Neural-network predictions for materials that may not exist (not calculations).

formula, space group, functional, states at the Fermi level [per eV per atom]
ScZr2Mg, No. 44, ML-r2SCAN, 0.88